According to ML-hybrid DFT (HSE06), Al on the O site in monoclinic cadmium pyroantimonate (Cd<sub>2</sub>Sb<sub>2</sub>O<sub>7</sub>) (P2<sub>1</sub>) (remark: further charges may be stable) has a (0/+) charge transition level above the VBM of 2.5 eV.
At the ML-r2SCAN+rVV10 with HSE06 band edges level, a missing Sb atom in orthorhombic Cd<sub>2</sub>Sr<sub>2</sub>NaSb<sub>3</sub> (Pnma) (remark: further charges may be stable) shows a (0/+) charge transition level above the VBM of 0.5 eV.
According to ML-hybrid DFT (HSE06), a missing O atom in orthorhombic tin(IV) oxide (SnO<sub>2</sub>) (P2<sub>1</sub>2<sub>1</sub>2) (remark: further charges may be stable) has a (0/+) charge transition level above the VBM of 2.7 eV.
At the ML-hybrid DFT (HSE06) level, N on O's site in KBePO4 (Pna21) (remark: further charges may be stable) shows a (0/+) charge transition level above the VBM of 1.1 eV.
According to ML-r2SCAN with HSE06 band edges, a missing O atom in orthorhombic LaSb<sub>2</sub>O<sub>9</sub>I (Pbcm) (remark: further charges may be stable) has a (0/+) charge transition level above the VBM of 1.9 eV.
At the ML-r2SCAN with HSE06 band edges level, an O self-interstitial in rhombohedral ScAgO<sub>2</sub> (R-3m) (remark: further charges may be stable) shows a (0/+) charge transition level above the VBM of 0.7 eV.
According to ML-r2SCAN+rVV10 with HSE06 band edges, N on the S site in orthorhombic InCd<sub>2</sub>CuS<sub>4</sub> (Pmn2<sub>1</sub>) (remark: further charges may be stable) has a (0/+) charge transition level above the VBM of 0.1 eV.
At the ML-DD-RSH-CAM level, a missing S atom in monoclinic SnN<sub>2</sub>S<sub>2</sub> (C2/m) (remark: further charges may be stable) shows a (0/+) charge transition level above the VBM of 1.8 eV.
According to ML-hybrid DFT (HSE06), Re on the vanadium site in monoclinic cadmium metavanadate (CdV<sub>2</sub>O<sub>6</sub>) (C2/m) (remark: further charges may be stable) has a (0/+) charge transition level above the VBM of 2.7 eV.
According to ML-r2SCAN with HSE06 band edges, a missing Bi atom in orthorhombic bismuth indate (BiInO<sub>3</sub>) (Cmc2<sub>1</sub>) (remark: further charges may be stable) has a (0/+) charge transition level above the VBM of 0.9 eV.
According to ML-hybrid DFT (HSE06), S on the P site in orthorhombic SnCdAsP (I2<sub>1</sub>2<sub>1</sub>2<sub>1</sub>) (remark: further charges may be stable) has a (0/+) charge transition level above the VBM of 0.7 eV.
According to ML-hybrid DFT (HSE06), Zr on the Hg site in tetragonal ordered Mg<sub>0.25</sub>Hg<sub>0.25</sub>Zn<sub>0.5</sub>S (I-42m) (remark: further charges may be stable) has a (0/+) charge transition level above the VBM of 2.4 eV.
At the ML-r2SCAN with HSE06 band edges level, an As antisite on the Mg site in orthorhombic magnesium silicon arsenide (MgSiAs<sub>2</sub>) (C222) (remark: further charges may be stable) shows a (0/+) charge transition level above the VBM of 1.1 eV.
At the ML-r2SCAN with HSE06 band edges level, Si on Hf's site in HfSiO4 (I41/amd) (remark: further charges may be stable) shows a (0/+) charge transition level above the VBM of 0.9 eV.
At the ML-hybrid DFT (HSE06) level, F on the Se site in monoclinic AlGaSe<sub>3</sub> (C2/m) (remark: further charges may be stable) shows a (0/+) charge transition level above the VBM of 1.2 eV.
At the ML-DD-RSH-CAM level, O vacancy in Sc2Cr2GeO11 (R-3) (remark: further charges may be stable) shows a (0/+) charge transition level above the VBM of 4.6 eV.
According to ML-hybrid DFT (HSE06), a Bi antisite on the Mg site in trigonal Bi<sub>2</sub>Mg<sub>2</sub>O<sub>7</sub> (P-3) (remark: further charges may be stable) has a (0/+) charge transition level above the VBM of 2.1 eV.
According to ML-r2SCAN with HSE06 band edges, N vacancy in MgCN2 (I-42d) (remark: further charges may be stable) has a (0/+) charge transition level above the VBM of 3.9 eV.
According to ML-r2SCAN with HSE06 band edges, Y on the Sr site in orthorhombic Zn<sub>2</sub>SrGe<sub>3</sub>As<sub>6</sub> (Pccm) (remark: further charges may be stable) has a (0/+) charge transition level above the VBM of 0.7 eV.
According to ML-DD-RSH-CAM, As on Se's site in In4Te7Se (I-4m2) (remark: further charges may be stable) has a (0/+) charge transition level above the VBM of 0.3 eV.
According to ML-hybrid DFT (HSE06), Ag on the Se site in orthorhombic Be<sub>3</sub>CdHgSe<sub>5</sub> (C222<sub>1</sub>) (remark: further charges may be stable) has a (0/+) charge transition level above the VBM of 1.7 eV.
At the ML-hybrid DFT (HSE06) level, H at an interstitial site in cubic ceric oxide (CeO<sub>2</sub>) (Fm-3m) (remark: further charges may be stable) shows a (0/+) charge transition level above the VBM of 2.9 eV.
At the ML-r2SCAN with HSE06 band edges level, H vacancy in Sr2YHO3 (P4/nmm) (remark: further charges may be stable) shows a (0/+) charge transition level above the VBM of 3.4 eV.
At the ML-DD-RSH-CAM level, a missing O atom in trigonal Zr<sub>2</sub>ThO<sub>6</sub> (P-31m) (remark: further charges may be stable) shows a (0/+) charge transition level above the VBM of 5.3 eV.
At the ML-r2SCAN with HSE06 band edges level, a Be self-interstitial in orthorhombic Be<sub>10</sub>Si<sub>3</sub>O<sub>16</sub> (Pmn2<sub>1</sub>) (remark: further charges may be stable) shows a (0/+) charge transition level above the VBM of 6.3 eV.
At the ML-r2SCAN with HSE06 band edges level, O on the F site in cubic calcium difluoride (CaF<sub>2</sub>) (Fm-3m) (remark: further charges may be stable) shows a (0/+) charge transition level above the VBM of 1.9 eV.
At the ML-DD-RSH-CAM level, an O self-interstitial in trigonal lead metaantimonate (PbSb<sub>2</sub>O<sub>6</sub>) (P-31m) (remark: further charges may be stable) shows a (0/+) charge transition level above the VBM of 1.4 eV.
At the ML-hybrid DFT (HSE06) level, a Se antisite on the Sb site in monoclinic ordered RbSbTe<sub>0.5</sub>Se<sub>1.5</sub> (C2) (remark: further charges may be stable) shows a (0/+) charge transition level above the VBM of 0.5 eV.
At the ML-hybrid DFT (HSE06) level, F on Se's site in RuPSe (P21/c) (remark: further charges may be stable) shows a (0/+) charge transition level above the VBM of 0.2 eV.
According to ML-hybrid DFT (HSE06), V on Pt's site in KPtO2F (P21/m) (remark: further charges may be stable) has a (0/+) charge transition level above the VBM of 1.0 eV.
At the ML-hybrid DFT (HSE06) level, a Bi antisite on the Se site in monoclinic Bi<sub>4</sub>Rb<sub>2</sub>Se<sub>7</sub> (P2<sub>1</sub>/m) (remark: further charges may be stable) shows a (0/+) charge transition level above the VBM of 0.5 eV.
According to ML-hybrid DFT (HSE06), a Sn antisite on the Be site in tetragonal SnBeSb<sub>2</sub> (I-42d) (remark: further charges may be stable) has a (0/+) charge transition level above the VBM of 0.7 eV.